Machine-learning estimates for materials that may not exist

Within ML-r²SCAN, RaCa2Zn3As6O21 (Pmm2) is found to have a highest zone-center longitudinal optical phonon frequency of 920 1/cm. orthorhombic VLiO4 (Imma, no. 74) was studied in ML-r2SCAN+rVV10, where its highest zone-center longitudinal optical phonon frequency equals 1137 1/cm. monoclinic ordered Mg0.25Zn0.75O (Cm, no. 8) was studied in ML-r²SCAN, where its highest zone-center longitudinal optical phonon frequency equals 626 1/cm. trigonal CaGeTeSe (P3m1, no. 156) was studied in ML-r2SCAN+rVV10, where its highest zone-center longitudinal optical phonon frequency equals 244 1/cm. Within ML-r2SCAN+U, tetragonal UBi2HRhO8 (P-42m, no. 111) is found to have a highest zone-center longitudinal optical phonon frequency of 2781 1/cm. Within ML-r2SCAN+U, cubic K2MnF6 (potassium hexafluoromanganate) (Fm-3m, no. 225) is found to have a highest zone-center longitudinal optical phonon frequency of 677 1/cm. Within ML-r²SCAN, orthorhombic PbFeSe2O6 (Pnma, no. 62) is found to have a highest zone-center longitudinal optical phonon frequency of 818 1/cm. triclinic H6CS2N2 (P1, no. 1) was studied in ML-r2SCAN+rVV10, where its highest zone-center longitudinal optical phonon frequency equals 3625 1/cm. trigonal K2SnF6 (potassium hexafluorostannate(IV)) (P-3m1, no. 164) was studied in ML-r²SCAN, where its highest zone-center longitudinal optical phonon frequency equals 603 1/cm. Ag3MoO3F3 (R3) was studied in ML-r²SCAN, where its highest zone-center longitudinal optical phonon frequency equals 885 1/cm. tetragonal La2NTeCl (I-4m2, no. 119) was studied in ML-r²SCAN, where its highest zone-center longitudinal optical phonon frequency equals 527 1/cm. Within ML-r2SCAN+U, triclinic MoCaF5 (P-1, no. 2) is found to have a highest zone-center longitudinal optical phonon frequency of 642 1/cm. Within ML-r2SCAN+rVV10, monoclinic CuGa2Se2O6 (P2_1/c, no. 14) is found to have a highest zone-center longitudinal optical phonon frequency of 802 1/cm. triclinic Mo6Nb2MnMg5O21 (P1, no. 1) was studied in ML-r2SCAN+U, where its highest zone-center longitudinal optical phonon frequency equals 757 1/cm. tetragonal ordered CdSn0.5Ge0.5P2 (I-4, no. 82) was studied in ML-r²SCAN, where its highest zone-center longitudinal optical phonon frequency equals 374 1/cm. Within ML-r2SCAN+rVV10, TlSbO2 (C2/c) is found to have a highest zone-center longitudinal optical phonon frequency of 637 1/cm. monoclinic Ca2ZnSe3O9 (P2_1, no. 4) was studied in ML-r2SCAN+U, where its highest zone-center longitudinal optical phonon frequency equals 865 1/cm. Within ML-r2SCAN+rVV10, MgCdSnSe4 (I-4) is found to have a highest zone-center longitudinal optical phonon frequency of 306 1/cm. orthorhombic Cs2ZnBr4 (caesium tetrabromozincate) (Pnma, no. 62) was studied in ML-r2SCAN+rVV10, where its highest zone-center longitudinal optical phonon frequency equals 242 1/cm. Within ML-r²SCAN, Na3Ca2SeO6 (Fddd) is found to have a highest zone-center longitudinal optical phonon frequency of 625 1/cm. Within ML-r2SCAN+rVV10, tetragonal Rb2TeBr6 (rubidium hexabromotellurate(IV)) (I4/m, no. 87) is found to have a highest zone-center longitudinal optical phonon frequency of 220 1/cm. Y2Mn3Te3O18 (P321) was studied in ML-r2SCAN+rVV10, where its highest zone-center longitudinal optical phonon frequency equals 790 1/cm. orthorhombic HfMgSr2O5 (Cmc2_1, no. 36) was studied in ML-r²SCAN, where its highest zone-center longitudinal optical phonon frequency equals 709 1/cm. Within ML-r²SCAN, PrHo3Te6 (P21/m) is found to have a highest zone-center longitudinal optical phonon frequency of 172 1/cm. Within ML-r2SCAN+rVV10, orthorhombic TiLa2Se5 (Pnma, no. 62) is found to have a highest zone-center longitudinal optical phonon frequency of 300 1/cm. Within ML-r²SCAN, tetragonal Ni2HfPdSb2 (I-4, no. 82) is found to have a highest zone-center longitudinal optical phonon frequency of 240 1/cm. rhombohedral InBS2 (R-3m, no. 166) was studied in ML-r²SCAN, where its highest zone-center longitudinal optical phonon frequency equals 749 1/cm. tetragonal Ho2NTeF (I-4m2, no. 119) was studied in ML-r²SCAN, where its highest zone-center longitudinal optical phonon frequency equals 618 1/cm. Within ML-r²SCAN, monoclinic MnBiSe2Cl (C2/m, no. 12) is found to have a highest zone-center longitudinal optical phonon frequency of 236 1/cm. monoclinic Y3LaO6 (C2, no. 5) was studied in ML-r²SCAN, where its highest zone-center longitudinal optical phonon frequency equals 604 1/cm. Within ML-r²SCAN, BaCu4TiO(VO4)4 (P4212) is found to have a highest zone-center longitudinal optical phonon frequency of 976 1/cm. rhombohedral HfNBr (hafnium nitride bromide) (R-3m, no. 166) was studied in ML-r2SCAN+rVV10, where its highest zone-center longitudinal optical phonon frequency equals 701 1/cm.